| compound | symmetry | system | theory | remark | result |
|---|---|---|---|---|---|
| monoclinic LiCoTi2As2 | #6 | C(As), defect formation energy minimized over growth conditions | ML-r²SCAN with HSE06 band edges | further charges may be stable | formation energy with Fermi level in mid gap 3.1 eV |
| orthorhombic GeAsO | #52 | Va(O), defect formation energy minimized over growth conditions | ML-r²SCAN+rVV10 with HSE06 band edges | further charges may be stable | formation energy with Fermi level in mid gap 0.7 eV |
| tetragonal AlTlP2 | #115 | P(i), defect formation energy minimized over growth conditions | ML-r²SCAN with HSE06 band edges | further charges may be stable | formation energy with Fermi level in mid gap 2.6 eV |
| monoclinic Sr6SeO5 | #12 | Va(O), defect formation energy minimized over growth conditions | ML-r²SCAN+rVV10 with HSE06 band edges | further charges may be stable | formation energy with Fermi level in mid gap -0.4 eV |
| tetragonal CdAg2GeS4 | #82 | Ge(Cd), defect formation energy minimized over growth conditions | ML-r²SCAN with HSE06 band edges | further charges may be stable | formation energy with Fermi level in mid gap 0.9 eV |
| Hf3TiO8 | P-1 | F on O's site, in the growth that favours it most | ML-r²SCAN with HSE06 band edges | further charges may be stable | formation energy with Fermi level in mid gap -1.0 eV |
| rhombohedral AgZr2V3O12 | #167 | Va(O), defect formation energy minimized over growth conditions | ML-r²SCAN with HSE06 band edges | further charges may be stable | formation energy with Fermi level in mid gap 2.7 eV |
| monoclinic barium orthogermanate | #14 | F(O), defect formation energy minimized over growth conditions | ML-r²SCAN with HSE06 band edges | further charges may be stable | formation energy with Fermi level in mid gap 0.6 eV |
| orthorhombic Ga5P3Se3 | #25 | Fe(Ga), defect formation energy minimized over growth conditions | ML-r²SCAN with HSE06 band edges | further charges may be stable | formation energy with Fermi level in mid gap 0.7 eV |
| SrCa5O6 | C2/m | interstitial H, in the growth that favours it most | ML-r²SCAN with HSE06 band edges | further charges may be stable | formation energy with Fermi level in mid gap 1.5 eV |
| Al2O3 | R-3c | Mg on Al's site | an ML model of the study of a defect (r²SCAN, against HSE06's band edges) | further charges may be stable | defect's formation energy in mid-gap, under the growth that favours it -0.5 eV |
| HgGa2Se2 | R-3m | interstitial Se, in the growth that favours it most | ML-r²SCAN+rVV10 with HSE06 band edges | further charges may be stable | formation energy with Fermi level in mid gap 1.6 eV |
| trigonal Al4SnTe7 | #164 | Va(Al), defect formation energy minimized over growth conditions | ML-r²SCAN+rVV10 with HSE06 band edges | further charges may be stable | formation energy with Fermi level in mid gap 0.3 eV |
| Sc2CF2 | P-3m1 | Mg on Sc's site, in the growth that favours it most | ML-r²SCAN+rVV10 with HSE06 band edges | further charges may be stable | formation energy with Fermi level in mid gap 1.7 eV |
| monoclinic Sr6OS5 | #12 | S(i), defect formation energy minimized over growth conditions | ML-r²SCAN with HSE06 band edges | further charges may be stable | formation energy with Fermi level in mid gap 1.7 eV |
| monoclinic Cd2Si2AsP3 | #5 | Va(As), defect formation energy minimized over growth conditions | ML-r²SCAN with HSE06 band edges | further charges may be stable | formation energy with Fermi level in mid gap 2.4 eV |
| monoclinic BaAs2O6 | #15 | Y(Ba), defect formation energy minimized over growth conditions | ML-r²SCAN with HSE06 band edges | further charges may be stable | formation energy with Fermi level in mid gap 1.3 eV |
| orthorhombic MgLiSi3As5 | #33 | Se(As) | an ML model of the study of a defect (r²SCAN, against HSE06's band edges) | further charges may be stable | defect's formation energy in mid-gap, under the growth that favours it 1.1 eV |
| tetragonal zinc tin phosphide | #122 | Al(Zn) | an ML model of the study of a defect (r²SCAN, against HSE06's band edges) | further charges may be stable | defect's formation energy in mid-gap, under the growth that favours it 0.2 eV |
| SrBi6V4O20 | P-1 | Bi on Sr's site, in the growth that favours it most | ML-r²SCAN with HSE06 band edges | further charges may be stable | formation energy with Fermi level in mid gap -0.7 eV |
| monoclinic Cu3POSe3 | #8 | Cl(O), defect formation energy minimized over growth conditions | ML-r²SCAN with HSE06 band edges | further charges may be stable | formation energy with Fermi level in mid gap 1.3 eV |
| orthorhombic ScAgBaS3 | #63 | N(S), defect formation energy minimized over growth conditions | ML-r²SCAN with HSE06 band edges | further charges may be stable | formation energy with Fermi level in mid gap 2.7 eV |
| Sc2SeTe2 | Immm | Te vacancy, in the growth that favours it most | ML-r²SCAN with HSE06 band edges | further charges may be stable | formation energy with Fermi level in mid gap 1.5 eV |
| ScS3 | Aea2 | interstitial H, in the growth that favours it most | ML-r²SCAN+rVV10 with HSE06 band edges | further charges may be stable | formation energy with Fermi level in mid gap 1.1 eV |